Approximate values: calculated results with some random noise added.

Checked the approximate hybrid DFT (HSE06) trap level Et − Ev (0/-) for Li on Al's site next to Sc on Al's site in wurtzite AlN (P63mc) and got about 1.2 eV.
Checked the approximate DFT (r2SCAN) unrelaxed interfacial separation energy per unit area for crystalline Hf3MoN4 on HfO2 (remark: a learned potential made the glass) and got about 2.9 J m⁻².
The approximate hybrid DFT (HSE06) E_bind (neutral pair from neutral constituents, energy released on pairing) for Al on Hf's site next to Si on Hf's site in monoclinic HfO2 (P21/c) is 1.05 eV.
Modelling AlxGa1−xN (x = 0.0625)/AlxGa1−xN (x = 0.375), coherently strained to (0001)-oriented GaN (remark: this method failed a lab check: barrier for holes) with approximate HSE06 + SOC, one finds that the valence-band edge of Al0.0625Ga0.9375N above that of Al0.375Ga0.625N is about -0.09 eV.
The valence-band edge of MoTeS above that of WSTe for WSTe on MoTeS (remark: unreliable, as it has next to no gap; this method failed a lab check: barrier for holes), according to approximate r2SCAN+rVV10 with HSE06 band edges, is about -1.5 eV.
The approximate hybrid DFT (HSE06) functional places the E_bind (Fermi energy at mid-gap, energy released on pairing) for a defect pair of a substitutional N impurity and a substitutional As impurity (N_C–As_C) in C (Fd-3m) at -0.34 eV.
Turning to a defect pair of a substitutional Mg impurity and a substitutional Be impurity (Mg_C–Be_C) in cubic diamond (C), the approximate hybrid DFT (HSE06) trap depth Ec − Et (0/-) amounts to about 3.4 eV.
The entry for Mo on In's site next to a vacancy of In in bixbyite In2O3 (Ia-3) (remark: the host may rearrange around Mo_In–v_In(+3)) records the approximate PBE0 trap level Et − Ev (3+/0) as about 1.26 eV.
Note on a defect pair of a H interstitial defect and Ge replacing Si (H_i–Ge_Si) in beta-Si3N4: trap level Et − Ev (+/-) with approximate DFT (r2SCAN) is 2.34 eV.
